Surrogate-model predictions (not simulated directly)

Calculations on antisite Mg on the Be sublattice (Mg(Be)) in tetragonal BeMgTe2 (I-42d, No. 122) with ML-r2SCAN with HSE06 band edges (remark: further charges may be stable) yield a (0/+1) level's depth below the conduction band minimum of 3.10 eV.
Calculations on C13H8Cl4N2 (P-1) with ML-r2SCAN+rVV10 shifted to the HSE06 gap yield a static index of refraction (electronic only) of 1.84.
With ML-r²SCAN, we obtain for monoclinic CoSrNaH6 (P2_1/m, No. 11) a density of states effective mass of holes of 37.8 mₑ.
Calculations on BeAsO3 (P-1) (at 300 K) with ML-r2SCAN+U yield a lattice thermal conductivity κL of 9.7 W/m·K.
Calculations on hexagonal AlNiTi2 (P6_3/mmc, No. 194) with ML-r²SCAN (remark: probably metallic, and in good metals electrons carry most of the heat) yield a minimum lattice thermal conductivity of 1.26 W/m·K.
Calculations on orthorhombic Se5MgAu6 (Immm, No. 71) with ML-r²SCAN yield a mass per unit volume of 9.9 g/cm3.
Calculations on monoclinic Tl3GeAsN4O2 (P2_1, No. 4) with ML-DD-r2SCANH with spin-orbit coupling yield an energy by which the lowest direct gap exceeds the band gap with the DD-r2SCANH functional of 0.162 eV.
Calculations on the I-4 ZnGa2Te4(100)/P6_3/mmc MoTe2(0001) heterointerface with ML-r2SCAN+rVV10 with HSE06 band edges yield a conduction band lineup (ZnGa2Te4 measured from MoTe2) of -0.21 eV.
With ML-r²SCAN, we obtain for tetragonal PtRb3H5 (P4/mbm, No. 127) a phonon contribution to the Helmholtz free energy (T = 50 K) of 104.2 meV/atom.
With ML-r²SCAN, we obtain for hexagonal Rh2Pt3Ni2Co3Hf2 (P6/mmm, No. 191) a hyperbolic spectral bandwidth Δ(ħω) of 0.000 eV.
Calculations on hexagonal Ba2Y (P6_3/mmc, No. 194) with ML-r²SCAN yield a phonon contribution to the Helmholtz free energy (T = 200 K) of -41.7 meV/atom.
With ML-r²SCAN, we obtain for La3Fe2Ge4 (C2/m) a reflectivity for light of wavelength 450 nm of 44.8 %.